| Crystal | Space group | Functional | Wavelength of the dip in R(λ) [nm] |
|---|---|---|---|
| TiVMnY | P4mm | ML-r2SCAN | 489 |
| Sm2Co3Al4In | P-4m2 | ML-r2SCAN | 541 |
| La2Au3AgSi4 | P-4m2 | ML-r2SCAN | 713 |
| AgMn4S8 | F-43m | ML-r2SCAN | 519 |
| ZrCuZnIn | Pmmm | ML-r2SCAN | 530 |
| CaPd | Pnma | ML-r2SCAN | 435 |
| NiSr2Pt | P4/mmm | ML-r2SCAN | 496 |
| AuZn6Al | P4/mmm | ML-r2SCAN | 455 |
| NiCu5Zn6 | Immm | ML-r2SCAN | 462 |
| SbPSe | P4/nmm | ML-r2SCAN | 489 |
| YScSe | Pnma | ML-r2SCAN | 427 |
| Mg21Ni8Sn3Pd2 | P3121 | ML-r2SCAN | 611 |
| Mn4V2Ni3S12 | Fd-3m | ML-r2SCAN | 537 |
| Sc3PTe | Pm-3m | ML-r2SCAN | 507 |
| Hf6AlC | R-3 | ML-r2SCAN | 532 |
| Ga2Mg3 | Cmce | ML-r2SCAN | 538 |
| Zn2Co4Ni2Rh3 | Im-3m | ML-r2SCAN | 501 |
| MoPt2Cu | P-3m1 | ML-r2SCAN | 537 |
| SrAu3Sn | I4mm | ML-r2SCAN | 648 |
| LaSnAl3 | I4mm | ML-r2SCAN | 491 |
| YNiTi2 | P4mm | ML-r2SCAN | 425 |
| MnRh | Pmc21 | ML-r2SCAN | 498 |
| Mg4NbAg2 | R-3m | ML-r2SCAN | 566 |
| PdAg2AuZn | P-1 | ML-r2SCAN | 429 |